Every entry in this file is a machine-learned estimate of what the listed functional would return, not a calculated or measured result. Some random noise has been added.

We consider Ca on the Ge sublattice adjacent to substitutional W on the Ge site in germanium (remark: all defects neutral), for which the surrogate HSE06 pairwise binding energy is 1.9 eV.
Q: What is the surrogate HSE06 neutral-state binding energy for Bi substituting for Ge and substitutional Br on the Ge site on neighbouring sites in SiGe, ordered as zinc blende (the real alloy is random)? A: about 1.31 eV.
Turning to a pair of adjacent defects in silicon comprising the Co_i defect and Ni substituting for Si, the surrogate HSE06 neutral binding energy (referenced to the two isolated neutral defects, positive if pairing is favoured) amounts to 1.7 eV.
The surrogate HSE06 data give the sequential binding energy (energy with which the preformed neutral cluster holds one further neutral interstitial) for a vacancy decorated with four Zn on adjacent substitutional sites in silicon with the Pt interstitial attached as 2.36 eV.
